Output of a DFT surrogate (not calculations):

Task: estimate the ML-DFT (r2SCAN) result for BaGa5Bi2Pt4Pb8 (space group Cm).
Answer: E_form -0.3 eV/atom

Task: estimate the ML-DFT (r2SCAN) result for W–Si–Bi–O glass (17.5 at.% W, 8.9 at.% Si, 1.4 at.% Bi and 72.3 at.% O) (remark: a learned potential made the glass).
Answer: DC dielectric constant 8

Task: estimate the ML-r²SCAN+rVV10 result for Al–Zr–Y–Si–O glass (13.2 at.% Al, 10.3 at.% Zr, 7.4 at.% Y, 5.9 at.% Si and 63.2 at.% O) (remark: a learned potential made the glass).
Answer: ΔEf -3.4 eV/atom

Q: What does ML-DFT (r2SCAN) give for Ga–Zn–In–O glass (19 at.% Ga, 15.5 at.% Zn, 8.6 at.% In and 56.9 at.% O) (remark: a learned potential made the glass)?
A: The DC dielectric constant is 13.

Task: estimate the ML-DFT (r2SCAN) result for CuPd₄Ga₂ (space group P1).
Answer: plasma energy 4.7 eV

Q: What does ML-HSE06+SOC give for the interface of In₀.₅₆₂₅Al₀.₄₃₇₅As₀.₅₆₂₅Sb₀.₄₃₇₅ with GaSb, strained to CdTe (001) (remark: this method failed a lab check)?
A: The valence band step from the second layer to the first layer is -0.4 eV.

Q: What does ML-DFT (r2SCAN) give for Zn₂Ge₃O₈ (space group C2/c)?
A: The shear modulus μ is 65 GPa.

Task: estimate the ML-DFT (r2SCAN) result for Mn₃Ni₂Ir₉Pt₄Rh₆(101̄1) surface (space group R3̄m).
Answer: workfunction 4.9 eV

Task: estimate the ML-DFT (r2SCAN) result for NiTaB glass (atomic ratio Ni:Ta:B = 91:3:6) (remark: a learned potential made the glass).
Answer: ΔEf 0.1 eV/atom

Task: estimate the ML-r²SCAN+rVV10 result for Ga–Mg–Zn–Sn–O glass (17.1 at.% Ga, 8.4 at.% Mg, 8.4 at.% Zn, 7.9 at.% Sn and 58.2 at.% O) (remark: a learned potential made the glass).
Answer: mass density 5.3 g/cm³

Task: estimate the ML-DFT (r2SCAN) result for Li₂Nb₆Ta₃Zn₆O₆ (space group Imm2).
Answer: estimated Eg 0.0 eV

Task: estimate the ML-DFT (r2SCAN) result for SrY₄Sn₃ (space group P4/mmm).
Answer: incompressibility 52 GPa

Task: estimate the ML-r²SCAN+rVV10 result for amorphous As44Te9Se47 (remark: a learned potential made the glass).
Answer: ΔEf 0.0 eV/atom

Task: estimate the ML-r²SCAN+rVV10 result for Ag(100) on a BeSe(110) substrate (remark: this method failed a lab check).
Answer: ideal work of separation (W_sep) 0.6 J/m^2

Q: What does ML-DFT (r2SCAN) give for AgScSe₂(310) surface (space group Fd3̄m)?
A: The ionisation energy is 5.4 eV.

Q: What does ML-r²SCAN+U and HSE06 give for Li₂VF₆ (space group Pnma)?
A: The static dielectric constant is 8.

Q: What does ML-r²SCAN with HSE06 band edges give for a TaPt₃/BAs(001) Schottky contact (remark: this method failed a lab check)?
A: The barrier height ΦBn is 1.4 eV.

Q: What does ML-hybrid DFT (HSE06) give for Sr₁₁Bi₄TeS₁₂O₄ (space group P1̄)?
A: The estimated Eg is 1.9 eV.

Q: What does ML-HSE06 with spin-orbit coupling where it matters, averaged at 300 K, over all directions give for MgCd₃Se₄ (space group P4̄3m)?
A: The HSE06 mean hole effective mass mh* is 0.9 m_0.

Q: What does ML-DFT (r2SCAN) give for Ca₂BiAuBr₂ (space group P1̄)?
A: The electronic part of the relative permittivity at the r²SCAN level is 9.

Task: estimate the ML-r²SCAN+rVV10 with HSE06 band edges result for a film of CuAlTe₂(001) on LaOS(110), lattice match 2.
Answer: valence band step from the substrate to the film -0.8 eV

Q: What does ML-RPBE give for Hf₃Mn₂Ga(101) surface (space group P4/mmm)?
A: The ΔE_H (RPBE) is -0.8 eV.

Task: estimate the ML-DFT (r2SCAN) result for La₄NiPd₃ (space group Pmm2).
Answer: E_form -0.7 eV/atom

Task: estimate the ML-DFT (r2SCAN) result for TiGa3 on GaN(000-1).
Answer: interfacial energy γ 0.7 J/m^2

Q: What does ML-HSE06+SOC give for InAs0.5P0.5/In0.5Al0.375Ga0.125As0.875P0.125 on InAs(001) (remark: this method failed a lab check)?
A: The valence band step from the second layer to the first layer is -0.1 eV.

Q: What does an ML model of a learned potential give for GaGeSeS glass (atomic ratio Ga:Ge:Se:S = 17:30:5:48)?
A: The mass density is 3.6 g/cm³.

Task: estimate the ML-hybrid DFT (HSE06) result for ZnBeO₂ (space group P1̄).
Answer: ion-clamped dielectric constant 3.3

Q: What does ML-DFT (r2SCAN) give for TiOF (space group P2₁/c)?
A: The plasma energy is 1.3 eV.

Task: estimate the ML-r²SCAN+rVV10 result for InSiPTe glass (atomic ratio In:Si:P:Te = 24:7:24:45) (remark: a learned potential made the glass).
Answer: mass density 5.1 g/cm³

Q: What does ML-DFT (r2SCAN) give for Al₄SnSb₂Te (space group I4̄2m)?
A: The Tr(κL)/3 of the isotopically pure material at 300 K (BTE, r2SCAN functional) is 30 W/mK.

Task: estimate the ML-DD-RSH-CAM result for a nitrogen vacancy defect in Mg₂AlTaN₄ (space group Pmn2₁) (remark: further charges may be stable).
Answer: charge-state transition level (0/1-) referenced to the VBM 4.5 eV

Q: What does ML-DFT (r2SCAN) give for a neutral chromium vacancy defect in Cr₂B (space group C2/m) (in the chromium-rich limit)?
A: The formation energy E_f is 2.6 eV.